Estimates for ideal, clean interfaces

## SmRh(110) (Pm-3m)/Na₂Te(111) (Fm-3m) interface
estimated r²SCAN+rVV10 results
remark: this method failed a lab check: work of separation
work of separation: 0.7 J m-2